ML estimates (not simulated directly)

With ML-r²SCANh, we obtain for Ba2BiTaO6 (space group R-3) (remark: without LO-TO splitting) a highest-frequency Γ mode without LO–TO splitting of 790 cm^-1.
With ML-r²SCAN+rVV10, we obtain for Ag₃La₂GaS₆ (space group C2, #5) (remark: without LO-TO splitting) a highest-frequency Γ mode without LO–TO splitting of 351 cm^-1.
With ML-r2SCAN meta-GGA, we obtain for YCoGe₂ (space group Cmcm, #63) (remark: without LO-TO splitting) a highest-frequency Γ mode without LO–TO splitting of 306 cm^-1.
Calculations on calcium hexafluorophosphate (Ca(PF₆)₂) (space group P4̄m2, #115) with ML-r²SCAN+rVV10 (remark: without LO-TO splitting) yield a highest-frequency Γ mode without LO–TO splitting of 912 cm^-1.
With ML-r²SCANh, we obtain for BaLi₂Ti₂Sn₄Te₄S₆ (space group P1̄, #2) (remark: without LO-TO splitting) a highest-frequency Γ mode without LO–TO splitting of 414 cm^-1.
Calculations on Sc₈C₃OS₄ (space group R3̄m, #166) with ML-r2SCAN meta-GGA (remark: without LO-TO splitting) yield a highest-frequency Γ mode without LO–TO splitting of 560 cm^-1.
Calculations on Zn5TeS4 (space group I-4m2) with ML-r²SCAN+rVV10 (remark: without LO-TO splitting) yield a highest-frequency Γ mode without LO–TO splitting of 333 cm^-1.
Calculations on Na(H3MoO4)(HNbO4) (space group P21) with ML-r²SCAN+rVV10 (remark: without LO-TO splitting) yield a highest-frequency Γ mode without LO–TO splitting of 3544 cm^-1.
Calculations on Sr₂GaNbO₆ (space group I4/m, #87) with ML-r2SCAN meta-GGA (remark: without LO-TO splitting) yield a highest-frequency Γ mode without LO–TO splitting of 835 cm^-1.
With ML-r2SCAN meta-GGA, we obtain for ScInPO (space group P21/c) (remark: without LO-TO splitting) a highest-frequency Γ mode without LO–TO splitting of 526 cm^-1.
With ML-r²SCAN+U+rVV10, we obtain for Mn7AgCl12F4 (space group Pmmm) (remark: without LO-TO splitting) a highest-frequency Γ mode without LO–TO splitting of 361 cm^-1.
Calculations on Sc₂HfO₅ (space group Pnma, #62) with ML-r²SCANh (remark: without LO-TO splitting) yield a highest-frequency Γ mode without LO–TO splitting of 776 cm^-1.
Calculations on KVOCl₄ (space group C2, #5) with ML-r2SCAN meta-GGA (remark: without LO-TO splitting) yield a highest-frequency Γ mode without LO–TO splitting of 848 cm^-1.
Calculations on KRb₂Sn₃F₉ (space group R3̄, #148) with ML-r2SCAN meta-GGA (remark: without LO-TO splitting) yield a highest-frequency Γ mode without LO–TO splitting of 499 cm^-1.
Calculations on Ti₄WC₅ (space group I4/m, #87) with ML-r2SCAN meta-GGA (remark: without LO-TO splitting) yield a highest-frequency Γ mode without LO–TO splitting of 713 cm^-1.
With ML-r²SCAN+U, we obtain for MnScTiO₅ (space group P1̄, #2) (remark: without LO-TO splitting) a highest-frequency Γ mode without LO–TO splitting of 790 cm^-1.